Machine-learning estimates, not calculations

1. cubic TmMg(100) on a pyrochlore Gd$_2$Ti$_2$O$_7$(100) substrate: ML-estimated r²SCAN+rVV10 (remark: this method failed a lab check: work of separation) interfacial work of separation 2.5 J/m^2
2. orthorhombic NiSi(011) on a cementite-type Cr$_3$C(001) substrate: ML-estimated r²SCAN+rVV10 interfacial work of separation 4.9 J/m^2
3. Cu3Au-type HfIr$_3$(111) on a hexagonal MoSe$_2$(0001) substrate: ML-estimated r²SCAN+rVV10 (remark: this method failed a lab check: work of separation) interfacial work of separation 1.8 J/m^2
4. body-centered cubic Li(111) on a CrB-type TaB(001) substrate: ML-estimated r²SCAN+rVV10 interfacial work of separation 2.6 J/m^2
5. orthorhombic Al$_2$TiO$_5$(010) on a cubic CsF(110) substrate: ML-estimated r²SCAN+rVV10 interfacial work of separation 1 J/m^2
6. hexagonal WN(10-10) on a 413 MAX phase AlTi$_4$N$_3$(0001) substrate: ML-estimated r²SCAN+rVV10 interfacial work of separation 5 J/m^2
7. Ti(0001)/polar orthorhombic hafnia-type HfO$_2$(110) interface: ML-estimated r²SCAN+rVV10 (remark: this method failed a lab check: a work of adhesion's change between two substrates) interfacial work of separation 2.7 J/m^2
8. hexagonal NdGa$_2$(10-12) on a B1 LiF(100) substrate: ML-estimated r²SCAN+rVV10 (remark: this method failed a lab check: work of separation) interfacial work of separation 0.5 J/m^2
9. Ag(001)/4H-type SiC(10−10) interface: ML-estimated r²SCAN+rVV10 (remark: this method failed its lab check) interfacial work of separation 2.1 J/m^2
10. trigonal Ti$_3$O(10-10) on a zircon-type NbBO$_4$(110) substrate: ML-estimated r²SCAN+rVV10 (remark: this method failed a lab check: work of separation) interfacial work of separation 2.8 J/m^2
11. cubic YPt$_3$(100) on a pyrite-type PtAs$_2$(100) substrate: ML-estimated r²SCAN+rVV10 (remark: this method failed a lab check: work of separation) interfacial work of separation 3 J/m^2
12. cubic FeRh(111) on a t-HfO$_2$(001) substrate: ML-estimated r²SCAN+rVV10 (remark: this method failed a lab check: work of separation) interfacial work of separation 1.7 J/m^2
13. cubic AuZn(111) on an orthorhombic Nb$_5$B$_6$(010) substrate: ML-estimated r²SCAN+rVV10 interfacial work of separation 3.6 J/m^2
14. Co(0001) on KTaO3(110) (cubic perovskite structure): ML-estimated r²SCAN+rVV10 (remark: this method failed a lab check: a work of adhesion's change between two substrates) interfacial work of separation 1.1 J/m^2
15. cubic YbHg(100) on a tetragonal Zr$_3$GeO$_8$(001) substrate: ML-estimated r²SCAN+rVV10 (remark: this method failed a lab check: work of separation) interfacial work of separation 3.4 J/m^2
16. Pnnm Bi2O2S(110) on C2/m AlNbO4(001): ML-estimated r²SCAN+rVV10 interfacial work of separation 1 J/m^2
17. trigonal Sb$_2$Te(0001) on an α-Tl(0001) substrate: ML-estimated r²SCAN+rVV10 interfacial work of separation 0.5 J/m^2
18. cubic AcH$_2$(111) on a hexagonal AuSn(10-11) substrate: ML-estimated r²SCAN+rVV10 interfacial work of separation 1.7 J/m^2
19. trigonal Ni$_2$In$_3$(01-11) on a cubic CaS(100) substrate: ML-estimated r²SCAN+rVV10 (remark: this method failed a lab check: work of separation) interfacial work of separation 0.6 J/m^2
20. trigonal Ni$_2$In$_3$(01-11) on a hexagonal WC(10-10) substrate: ML-estimated r²SCAN+rVV10 interfacial work of separation 2.6 J/m^2
21. I41/amd TiO2(112) on I4/mmm BaO2(001): ML-estimated r²SCAN+rVV10 interfacial work of separation 0.8 J/m^2
22. I41md NbAs(001) on P63/mmc Hf2S(0001): ML-estimated r²SCAN+rVV10 interfacial work of separation 4.4 J/m^2
23. hexagonal AlB$_2$(10-11) on a wolframite-type ZnWO$_4$(110) substrate: ML-estimated r²SCAN+rVV10 (remark: this method failed a lab check: work of separation) interfacial work of separation 1.4 J/m^2
24. P-3m1 La2O3(0001) on P-3m1 CaI2(0001): ML-estimated r²SCAN+rVV10 interfacial work of separation 0.2 J/m^2